| compound | symmetry | case | functional | remark | result |
|---|---|---|---|---|---|
| NiMoO4·H2O | P-1 | Mo-on-Ni antisite | ML-r²SCAN with HSE06 band edges | further charges may be stable | ε(+1/0) − Ev 3.7 eV |
| amorphous In48Zn21Hf20Sn11 oxide | - | - | ML-r²SCAN+rVV10 | a learned potential made the glass | elastic modulus (E) 114 GPa |
| GeSiTe3 | P1 | - | ML-r²SCAN+rVV10 | - | modulus of rigidity (G) 8 GPa |
| amorphous SiO2/HfO2 with an oxide layer of 75% Eu and 25% B | - | - | ML-r²SCAN | a learned potential made the glass; this method failed a lab check; the HfO2 is largely crystalline | ΔVt -0.38 V |
| Zr6BSb2 | P-62m | - | ML-r²SCAN | - | modulus of rigidity (G) 74 GPa |
| amorphous Mg0.6Zr0.4Te1.4 on 1L MoS2 | - | - | ML-r²SCAN with hybrid band edges | a learned potential made the glass; this method failed a lab check | conduction-band offset ΔEc (insulator minus the semiconductor) 1.6 eV |
| MnZn2Te3 | Cc | - | ML-r²SCAN+rVV10, quasi-harmonic to first order | - | direction-averaged linear expansion coefficient αL(300 K) computed with the r2SCAN functional 7 ×10⁻⁶ K⁻¹ |
| film of hexagonal V2AlC(0001) on cubic Rb2TeCl6(111), lattice match 2 | - | - | ML-r²SCAN+rVV10 | this method failed a lab check | W_sep 1.7 J m⁻² |
| LiScAlSi2P5 | P21 | (10-2) surface | ML-r²SCAN | - | VBM depth below vacuum 5.2 eV |
| InAs0.75P0.25/Al0.875Ga0.125Sb on InP(001) | - | - | ML-HSE06 + SOC | this method failed a lab check | valence band step from the second layer to the first layer -0.5 eV |
| Bi16Te7SO16 | P-1 | - | ML-r²SCAN and r²SCAN+rVV10 | - | static dielectric constant κ 62 |
| CoRhIr | P3m1 | - | ML-r²SCAN | - | formation energy per atom 0.0 eV atom⁻¹ |
| LiGe3SbTe5 | R3m | As-for-Te substitution | ML-r²SCAN with HSE06 band edges | further charges may be stable | ε(0/−1) − Ev 0.0 eV |
| film of NaCl-type InTe(110) on monoclinic BiO2(11-1) | - | - | ML-r²SCAN+rVV10 | this method failed a lab check | W_sep 1.5 J m⁻² |
| I4/mmm RbAgO(110) on R-3m NaYS2(10-14) | - | - | ML-r²SCAN+rVV10 with HSE06 band edges | - | valence band step from the substrate to the film -0.9 eV |
| Ti dissolved in Pt at 850 K | - | - | ML-r²SCAN | - | ΔG_seg (bulk → GB) 0.0 eV |
| Ti in Ta at 500 K | - | - | ML-r²SCAN | - | ΔG_seg (bulk → GB) -0.4 eV |
| CSCl2 | Amm2 | (010) surface | ML-r²SCAN+rVV10 | - | VBM depth below vacuum 6.4 eV |
| Ba8SrAl3 | C222 | - | ML-r²SCAN | - | formation energy per atom -0.1 eV atom⁻¹ |
| ReTi18(NH)9(NH2)N20 | P1 | - | ML-HSE | - | predicted bandgap 1.4 eV |
| Na(110) on ScN(001) (rock salt structure) | - | - | ML-r²SCAN+rVV10 with HSE06 band edges | - | n-type SBH -0.4 eV |
| NpCr2In3Cu3Cl18 | Pm | - | ML-r²SCAN+rVV10 | - | CBM effective mass 8 m₀ |
| Ti3Mn7Rh7CO10(100) surface | Amm2 | - | ML-r²SCAN | - | surface energy σ 1.2 J m⁻² |
| interface of YScO3 with Sr0.5Pb0.5TiO3 grown on SrTiO3(001) | - | - | an ML model of a dielectric-dependent hybrid + SOC | this method failed a lab check | conduction band step from the first layer to the second layer -3.2 eV |